These calculated values have been blurred a little, so none is exact

formula & space group & system & method & remark & result \\
\hline
ZnS & F-43m & migration of interstitial H, zinc-blende, charge -1 & approximate r2SCAN & - & migration energy (in all three dimensions) 0.93 eV \\
SiC & F-43m & potassium migration by the interstitial mechanism, 3C, charge +1, unpaired electrons: 2 & approximate r2SCAN & If the spin changes on the way, to 0 unpaired electrons, the barrier in r2SCAN could be as low as 1.42 eV; If the spin changes on the way, to 0 unpaired electrons, the barrier in HSE06 could be as low as 1.24 eV & migration barrier (in all three dimensions) 1.45 eV \\
BN & F-43m & Ge interstitial with charge 0, zinc-blende & approximate r2SCAN & - & kinetic barrier to long-range diffusion (in all three dimensions) 5.88 eV \\
GaP & F-43m & Si in interstitial configuration [+2], zinc-blende & approximate r2SCAN & - & migration barrier (in all three dimensions) 1.37 eV \\
HfO2 & - & Be on interstitial sites with charge +2, monoclinic & approximate r2SCAN & - & long-range migration barrier (along [0 0 1]) 0.89 eV \\
ZnO & P63mc & +4 state of Ti atom at an interstitial site, wurtzite & approximate HSE06 & In r2SCAN a form with the displaced host atom further from the guest, or the host further rearranged, lies up to 0.5 eV below the lowest compact form & activation energy for migration (within the (0 0 1) plane) 1.53 eV \\
fcc Pt & - & vacancy-mediated Mo_Pt (V_Pt partner) & approximate r2SCAN & - & activation energy for migration (in all three dimensions) 2.73 eV \\
SiGe & F-43m & mobile interstitial Na in the +1 charge state, ordered zinc-blende & approximate HSE06 & - & kinetic barrier to long-range diffusion (in all three dimensions) 1.14 eV \\
Y3Al5O12 & Ia-3d & interstitial Ga atom in charge state +1, garnet & approximate r2SCAN & - & migration enthalpy (in all three dimensions) 0.46 eV \\
wurtzite BeO & - & mobile interstitial P carrying total charge +5 & approximate r2SCAN & In r2SCAN another form that isn't compact lies up to 0.1 eV below the one that the barrier counts from & activation energy for migration (within the (0 0 1) plane) 4.01 eV \\
rock-salt TiN & - & vacancy-assisted Si on Ti sites (with V_Ti) & approximate r2SCAN & The lowest form has the vacancy as far from the guest as the definition allows, so they may repel, and be kept together only by the definition & migration barrier (in all three dimensions) 3.76 eV \\
AlN & - & Mn interstitial, q = +1, wurtzite & approximate r2SCAN & The lowest form's or the saddle's largest moves, in the smaller cell and then in HSE06, add up to over 0.8 Å, so HSE06's value is less sure; At the highest saddle the closed shell isn't the lowest electronic state; If the spin changes on the way, to 4 unpaired electrons, the barrier in r2SCAN could be as low as 0.92 eV; If the spin changes on the way, to 4 unpaired electrons, the barrier in HSE06 could be as low as 0.72 eV; If the spin changes on the way, to 2 unpaired electrons, the barrier in r2SCAN in the smaller cell could be as low as 1.69 eV & diffusion barrier (within the (0 0 1) plane) 3.47 eV \\
CaF2 & - & Be on Ca moving with a neighbouring V_Ca, q = -2, fluorite-type & approximate r2SCAN & - & migration energy (in all three dimensions) 1.66 eV \\
GaSb & F-43m & migration of interstitial Pd, zinc-blende, charge 0 & approximate HSE06 & - & migration barrier (in all three dimensions) 0.32 eV \\
Si & Fd-3m & Bi_Si with a neighbouring V_Si, q = +1, diamond-cubic & approximate r2SCAN & r2SCAN's barrier changed by -0.30 eV from the smaller supercell to the larger, so it may not be converged in the cell's size; In r2SCAN, at the lowest form, the triplet lies only +0.11 eV from the closed shell before it relaxes, and it has a path only in the smaller cell & migration enthalpy (in all three dimensions) 2.29 eV \\
bixbyite In2O3 & - & F atom at an interstitial site carrying total charge -1 & approximate r2SCAN & - & long-range migration barrier (in all three dimensions) 1.7 eV \\
GeO2 & P42/mnm & Si_int carrying total charge +2, rutile & approximate r2SCAN & At the lowest form or the saddle a carrier is only weakly bound, and spreads over much of the supercell & rate-limiting migration barrier (along [0 0 1]) 2.08 eV \\
ZrO2 & P21/c & He_i with charge 0, monoclinic & approximate r2SCAN & - & migration energy (within the (1 0 0) plane) 2.08 eV \\
TaC & Fm-3m & C-site B with an adjacent C vacancy, rock-salt & approximate r2SCAN & - & migration enthalpy (in all three dimensions) 3.91 eV \\
Al2O3 & - & -1 state of F in interstitial configuration, θ-phase & approximate r2SCAN & - & long-range migration barrier (along [0 1 0]) 0.95 eV \\
YOF & R-3m & Co on interstitial sites carrying total charge +1, rhombohedral, unpaired electrons: 2 & approximate r2SCAN & In r2SCAN the search met a form with two or more host atoms on other elements' sites, 1.6 eV under the path's top & diffusion barrier (within the (0 0 1) plane) 1.95 eV \\
InP & F-43m & 0 state of diffusing N interstitials, zinc-blende, unpaired electrons: 1 & approximate HSE06 & In r2SCAN, at the highest saddle, a mostly filled level lies 0.20 eV above the host's conduction edge, so with that method's gap the defect may not hold this charge there & energy barrier for diffusion (excluding formation) (in all three dimensions) 1.67 eV \\
rock-salt MgO & - & B in interstitial configuration in charge state -1, unpaired electrons: 2 & approximate r2SCAN & - & diffusion barrier (in all three dimensions) 3.72 eV \\
Co & P63/mmc & Co-site Pt with an adjacent Co vacancy, hcp & approximate r2SCAN & - & migration enthalpy (in all three dimensions) 0.93 eV \\
fcc Al & - & Si_Al with a neighbouring V_Al & approximate r2SCAN & - & migration energy (in all three dimensions) 0.89 eV \\
Si3N4 & P63/m & migration of interstitial P, β-phase, charge +1 & approximate r2SCAN & - & long-range migration barrier (along [0 0 1]) 0.23 eV \\
SnO2 & P42/mnm & C migration by the vacancy mechanism, rutile, on O's site, paired with a vacancy of O, charge 0, unpaired electrons: 2 & approximate HSE06 & At the lowest form or the saddle a carrier is only weakly bound, and spreads over much of the supercell & migration barrier (along [0 0 1]) 2.56 eV \\
WS2 & P63/mmc & 0 state of interstitially diffusing Ge, bulk 2H & approximate r2SCAN & r2SCAN's barrier changed by -0.12 eV from the smaller supercell to the larger, so it may not be converged in the cell's size & long-range migration barrier (within the (0 0 1) plane) 0.71 eV \\
bcc Nb & - & Mn_Nb + V_Nb complex & approximate r2SCAN & - & energy barrier for diffusion (excluding formation) (in all three dimensions) 0.82 eV \\
SiO2 & P3221 & Al_int [+3], α-quartz & approximate r2SCAN & - & migration energy (along [0 0 1]) 0.78 eV \\
ZnSe & F-43m & Cr interstitial in charge state +2, zinc-blende, unpaired electrons: 4 & approximate r2SCAN & - & diffusion barrier (in all three dimensions) 0.27 eV \\
BAs & F-43m & F migration by the interstitial mechanism, zinc-blende, charge -1 & approximate r2SCAN & - & migration energy (in all three dimensions) 0.99 eV \\